Rough figures, taken from calculations and perturbed at random

Formula	Symmetry	Case	Method	Remark	Result
monoclinic HfO2	P21/c	Ti on Hf's site next to interstitial F	approximate HSE06	the host may rearrange around Ti_Hf–F_i(0); Ti_Hf–F_i can rearrange into a lower defect	transition level below conduction band (0/-1) 4.43 eV
HfZrO4 (HZO)	Pc, no. 7	N(O)–Sr(Hf) complex, an ordered alloy	approximate HSE06	-	binding energy (positive if they attract) (Fermi level at the conduction band's bottom) -1 eV
BN	F-43m	C migration by the vacancy mechanism, zinc-blende, on N's site, paired with a vacancy of N, charge 0	approximate HSE06	-	migration barrier (in all three dimensions) 7.35 eV
GaN (gallium nitride)	-	P(N)–Li(i) complex	approximate HSE06	-	binding energy (positive if they attract) (Fermi level at mid-gap) 0.31 eV